Output of a DFT surrogate for real and hypothetical materials (not calculations)

Within ML-PBEsol, Nb<sub>2</sub>RuIrAu<sub>2</sub> in No. 10 is found to have an estimated E<sub>g</sub> of 0.0 eV.
Ca<sub>13</sub>ScSi<sub>3</sub>Pd<sub>2</sub>Pt<sub>6</sub> in No. 166 was studied in ML-r2SCAN, where its estimated E<sub>g</sub> equals 0.0 eV.
Within ML-r2SCAN+U, KZnBPNO<sub>8</sub> in No. 12 is found to have an estimated E<sub>g</sub> of 3.7 eV.
Yb<sub>2</sub>Fe<sub>3</sub>Cu<sub>4</sub>O<sub>13</sub> in No. 12 was studied in ML-r2SCAN, where its estimated E<sub>g</sub> equals 0.0 eV.
Within ML-r2SCAN, Pd2SnGe2 in I4/mmm is found to have an estimated E<sub>g</sub> of 0.0 eV.
Within ML-r2SCAN, Co<sub>9</sub>Si<sub>2</sub>Ge<sub>4</sub>Ir<sub>9</sub> in No. 7 is found to have an estimated E<sub>g</sub> of 0.0 eV.
MnSn<sub>15</sub>S<sub>16</sub> in No. 229 was studied in ML-r2SCAN+rVV10, where its estimated E<sub>g</sub> equals 0.0 eV.
Sc<sub>6</sub>MgIr<sub>5</sub> in No. 71 was studied in ML-r2SCAN, where its estimated E<sub>g</sub> equals 0.0 eV.
Within ML-r2SCAN, In17GaAl18P36 in Pm is found to have an estimated E<sub>g</sub> of 2.0 eV.
SrLi<sub>2</sub>HfScMnAs<sub>4</sub> in No. 160 was studied in ML-r2SCAN, where its estimated E<sub>g</sub> equals 0.0 eV.
V<sub>3</sub>S<sub>7</sub> in No. 115 was studied in ML-r2SCAN, where its estimated E<sub>g</sub> equals 0.0 eV.
Mg<sub>6</sub>Pd<sub>5</sub>ZrCl<sub>36</sub> in No. 5 was studied in ML-r2SCAN, where its estimated E<sub>g</sub> equals 1.5 eV.